amorphous Ge26S72Se2 / ML-r2SCAN with HSE06's shift (remark: a learned potential made the glass; this method failed a lab check) / predicted Tauc bandgap Eg 2.38 eV
amorphous Sn56Zr44 oxide / ML-r2SCAN with HSE06's shift (remark: a learned potential made the glass; this method failed a lab check) / predicted Tauc bandgap Eg 3.61 eV
amorphous Al50Ga35Te15 oxide / ML-r2SCAN with HSE06's shift (remark: a learned potential made the glass; this method failed a lab check) / predicted Tauc bandgap Eg 4.25 eV
amorphous As45Ge22Te33 / ML-r2SCAN with HSE06's shift (remark: a learned potential made the glass; this method failed a lab check) / predicted Tauc bandgap Eg 0.64 eV
Pb0.66Ba0.24Al0.1O0.844N0.137 glass / ML-r2SCAN with HSE06's shift (remark: a learned potential made the glass; this method failed a lab check) / predicted Tauc bandgap Eg 2.62 eV
amorphous Hf50La19Si16Al15 oxide / ML-r2SCAN with HSE06's shift (remark: a learned potential made the glass; this method failed a lab check) / predicted Tauc bandgap Eg 5.79 eV
amorphous Ga2Te88S10 / ML-r2SCAN with HSE06's shift (remark: a learned potential made the glass; this method failed a lab check) / predicted Tauc bandgap Eg 0.49 eV
81SrO·19WO3 glass / ML-r2SCAN with HSE06's shift (remark: a learned potential made the glass; this method failed a lab check) / predicted Tauc bandgap Eg 4.21 eV
63.5HfO2·19.8Nb2O5·16.8TiO2 glass / ML-r2SCAN with HSE06's shift (remark: a learned potential made the glass; this method failed a lab check) / predicted Tauc bandgap Eg 4.25 eV
Ge10P7Te83 glass / ML-r2SCAN with HSE06's shift (remark: a learned potential made the glass; this method failed a lab check) / predicted Tauc bandgap Eg 0.55 eV
60.8TiO2·28.7WO3·10.5Nb2O5 glass / ML-r2SCAN with HSE06's shift (remark: a learned potential made the glass; this method failed a lab check) / predicted Tauc bandgap Eg 4.00 eV
47.9Ta2O5·20.2Nb2O5·31.9HfO2 glass / ML-r2SCAN with HSE06's shift (remark: a learned potential made the glass; this method failed a lab check) / predicted Tauc bandgap Eg 4.44 eV